Machine-learning estimates, not calculations

Formula, Theory, Remark, Work of separation [J m⁻²]
film of CuPd (110) on scheelite-structured LiYF4 (112), ML-predicted r²SCAN+rVV10, this method failed a lab check: a work of adhesion's change between two substrates, 0.5
Pm-3n W(100) on I4/mcm Ni2B(101), ML-predicted r²SCAN+rVV10, -, 5.37
orthorhombic ScGe2 (010)/hexagonal Ti2AlC (0001) interface, ML-predicted r²SCAN+rVV10, -, 4.77
film of Cu (001) on rhombohedral perovskite-structured LaAlO3 (10−14), ML-predicted r²SCAN+rVV10, this method failed a lab check: a work of adhesion's change between two substrates, 1.22
P2/c ScNbO4(110) on R-3m Ca2PI(10-14), ML-predicted r²SCAN+rVV10, -, 0.8
R-3m MoB2(10-14) on R-3m Sb(0001), ML-predicted r²SCAN+rVV10, -, 1.21
orthorhombic Ni2Si (100)/cubic AlP (111)A interface, ML-predicted r²SCAN+rVV10, this method failed a lab check: work of separation, 2.81
P42/mnm IrO2(100) on Pnnm OsSb2(010), ML-predicted r²SCAN+rVV10, this method failed a lab check: work of separation, 2.24
Pm-3m MgPd(100) on Pnma NiSi(011), ML-predicted r²SCAN+rVV10, -, 3.36
Cmcm ZrSi2(010) on R-3c LaCuO3(11-20), ML-predicted r²SCAN+rVV10, -, 4.7
CsCl-type TiTc (111)/tetragonal Bi2O2Se (101) interface, ML-predicted r²SCAN+rVV10, this method failed a lab check: work of separation, 2.87
trigonal Ti2O (10-10)/tetragonal K2MgH4 (001) interface, ML-predicted r²SCAN+rVV10, this method failed a lab check: work of separation, 0.75
cubic Ta3Al2C (100)/P-Ti3AlC (111) interface, ML-predicted r²SCAN+rVV10, -, 4.3
β-Co (100)/rhombohedral Ba2NF (10-14) interface, ML-predicted r²SCAN+rVV10, this method failed a lab check: work of separation, 1.82
orthorhombic Ca3VN3 (100)/cubic PrN (100) interface, ML-predicted r²SCAN+rVV10, -, 1.06
P63/mmc Nb2GaC(0001) on P4/mmm CuAu(110), ML-predicted r²SCAN+rVV10, -, 4.43
B1 ThSe (100)/tetragonal CuAlS2 (110) interface, ML-predicted r²SCAN+rVV10, this method failed a lab check: work of separation, 0.78
rhombohedral MoS2 (0001)/cubic C (111) interface, ML-predicted r²SCAN+rVV10, -, 0.9
hexagonal Mg (10-10)/cubic YH2 (111) interface, ML-predicted r²SCAN+rVV10, -, 1.22
film of Sb (0001) on CuAl2-structured Ta2B (101), ML-predicted r²SCAN+rVV10, "this method has passed no lab check, and failed one on pairs that react", 2.36
R-3m RbTmS2(0001) on I4/mmm Sr4As2O(110), ML-predicted r²SCAN+rVV10, -, 0.7
body-centered cubic Nb (110)/zircon-type HfSiO4 (101) interface, ML-predicted r²SCAN+rVV10, this method failed a lab check: work of separation, 2.03
tetragonal Mo3B2 (100)/tetragonal SrGa4 (101) interface, ML-predicted r²SCAN+rVV10, -, 3.28
rutile-type RuO2 (100)/cubic CdTe (100) interface, ML-predicted r²SCAN+rVV10, this method failed a lab check: work of separation, 0.76
orthorhombic ScGe (111)/4H SiC (11-20) interface, ML-predicted r²SCAN+rVV10, this method failed a lab check: work of separation, 2.23
γ-Ni (110)/hexagonal close-packed Lu (10-10) interface, ML-predicted r²SCAN+rVV10, -, 4.57
orthorhombic In4Se3 (100)/cubic SrTiO3 (100) interface, ML-predicted r²SCAN+rVV10, -, 0.85
cubic LiZn (111)/tetragonal Cu2ZnGeS4 (001) interface, ML-predicted r²SCAN+rVV10, this method failed a lab check: work of separation, 1.5
cubic LuS (100)/trigonal La2O3 (01-11) interface, ML-predicted r²SCAN+rVV10, this method failed a lab check: work of separation, 1.19
D03 Fe3Si (110)/Pu2C3-type Y2C3 (110) interface, ML-predicted r²SCAN+rVV10, -, 2.3
hexagonal NiSb (10-11)/tetragonal Nb4O5 (100) interface, ML-predicted r²SCAN+rVV10, -, 3
P63/mcm Y5Si3(0001) on R-3c Al2O3(0001), ML-predicted r²SCAN+rVV10, this method failed a lab check: work of separation, 2.7